Neural-network predictions (not calculations):

ML-r2SCAN+rVV10 predicts that a (20$\bar{1}$) slab of TaK$_4$O$_3$ (C2/m, monoclinic) has a workfunction of 2.45 eV.

ML-DFT-r2SCAN predicts that AuPd$_6$Cu$_5$Co$_2$Sc$_8$ (Cm, monoclinic) has an intrinsic resistivity at 300 K of 32.2 μΩ·cm.